These calculated values have been blurred a little, so none is exact.

Applied to In0.1875Al0.5625Ga0.25As/In0.6875Al0.3125P on In0.6875Al0.3125P(001), approximate HSE06 + spin-orbit coupling gives the ΔEc (In0.6875Al0.3125P relative to In0.1875Al0.5625Ga0.25As) as about 0.22 eV.
When β-Al1.25In0.25Ga0.5O3/β-AlGaO3 on β-Ga2O3(−201) is treated with approximate dielectric-dependent hybrid + spin-orbit coupling, the ΔEc (β-AlGaO3 relative to β-Al1.25In0.25Ga0.5O3) is 0.01 eV.
In approximate HSE06 + spin-orbit coupling, the ΔEc (Hg0.0625Mg0.9375S relative to ZnSe) associated with the ZnSe/Hg0.0625Mg0.9375S heterojunction (substrate: GaAs(001)) is about 0.2 eV.
Note on the InAs0.625Sb0.375/GaAs0.1875Sb0.8125 heterojunction (substrate: GaSb(110)): ΔEc (GaAs0.1875Sb0.8125 relative to InAs0.625Sb0.375) with approximate HSE06 + spin-orbit coupling is about 0.15 eV.
For Cd0.75Mg0.25Se/CdS0.3125Se0.6875 on ZnTe(001), we find the approximate HSE06 + spin-orbit coupling ΔEc (CdS0.3125Se0.6875 relative to Cd0.75Mg0.25Se) to be -0.11 eV.
For the Ge/Si0.59375Ge0.34375Sn0.0625 heterojunction (substrate: Ge(001)), we find the approximate HSE06 + spin-orbit coupling ΔEc (Si0.59375Ge0.34375Sn0.0625 relative to Ge) to be 0.00 eV.
At the approximate HSE06 + spin-orbit coupling level, the ΔEc (ZnS0.1875Se0.8125 relative to Ge) for the Ge/ZnS0.1875Se0.8125 heterojunction (substrate: Ge(110)) (remark: this method failed a lab check: barrier for electrons) is about 0.04 eV.
At the approximate dielectric-dependent hybrid + spin-orbit coupling level, the ΔEc (PbSnO3 relative to KNbO3) for the KNbO3/PbSnO3 heterojunction (substrate: LaScO3(001)) (remark: this method failed a lab check: barrier for electrons) is 0.70 eV.
Approximate dielectric-dependent hybrid + spin-orbit coupling predicts the ΔEc (K0.5Ag0.5NbO3 relative to KNbO3) for KNbO3/K0.5Ag0.5NbO3 on KNbO3(001) (remark: this method failed a lab check: barrier for electrons) to be about 0.10 eV.
The approximate HSE06 + spin-orbit coupling value of the ΔEc (Al0.25Ga0.75N relative to GaN) for the GaN/Al0.25Ga0.75N heterojunction (substrate: In0.125Al0.875N(10−10)) is about 0.27 eV.
